1. HgSc₁₁B₂₄ in R3̄m, No. 166: ML-r²SCAN E_form -0.82 eV/atom
2. Ag₄Pd₄Mg in I4/mmm, No. 139: ML-r²SCAN E_form -0.21 eV/atom
3. Al₂CdSiP₄ in I4̄2m, No. 121: ML-r²SCAN E_form -0.51 eV/atom
4. ZrGdBa₂O₆ in C2/m, No. 12: ML-r²SCAN E_form -3.22 eV/atom
5. BSF in P3m1, No. 156: ML-r2SCAN+rVV10 E_form -1.52 eV/atom
6. MnRaF₄ in I4₁/amd, No. 141: ML-r²SCAN E_form -3.45 eV/atom
7. Zn₆Ga₃Sb₅As₁₀Pt₃ in P3̄m1, No. 164: ML-BEEF-vdW E_form -0.22 eV/atom
8. C₁₃H₁₆ClNOS in P1̄, No. 2: ML-r2SCAN+rVV10 E_form -0.13 eV/atom
9. C₈F₁₀ClN₃O₂ in P6₃, No. 173: ML-r2SCAN+rVV10 E_form -0.89 eV/atom
10. Pt₂₆Cu₁₀Co₃Fe₉Y₆ in P3̄m1, No. 164: ML-r²SCAN E_form -0.52 eV/atom
11. MgNa₂I₂Br₂ in Cmmm, No. 65: ML-r2SCAN+rVV10 E_form -1.54 eV/atom
12. Th₂LaK₂Sb₄Se₁₄ in P1̄, No. 2: ML-r2SCAN+rVV10 E_form -1.14 eV/atom
13. LiAs₈C₁₄ in Pbam, No. 55: ML-r²SCAN E_form 0.21 eV/atom
14. Al₂CoCaBa₂Cl₁₄ in C2/c, No. 15: ML-r2SCAN+U E_form -2.22 eV/atom
15. UNiAcO₆ in P2/c, No. 13: ML-r²SCAN E_form -2.86 eV/atom
16. Rb4Pt7Ga6 in C2221: ML-r²SCAN E_form -0.50 eV/atom
17. Co₇Na₃Te₂O₁₈ in P2₁/m, No. 11: ML-r2SCAN+U E_form -1.34 eV/atom
18. TiAgNaSe₂S in Cmcm, No. 63: ML-r²SCAN E_form -1.02 eV/atom
19. Li3MoO4 in Pmmn: ML-r²SCAN E_form -2.22 eV/atom
20. Bi₃Ga₂ in P6₃/mmc, No. 194: ML-r²SCAN E_form 0.15 eV/atom
21. EuAl5Cr2 in P4212: ML-r²SCAN E_form -0.21 eV/atom
22. Cu₁₃Te₇ in P2₁/c, No. 14: ML-r2SCAN+U+rVV10 E_form -0.05 eV/atom
23. Si₇C₄ in I4̄3m, No. 217: ML-r2SCANh E_form 0.01 eV/atom
24. RbNd3O5 in Pnma: ML-HSE E_form -3.06 eV/atom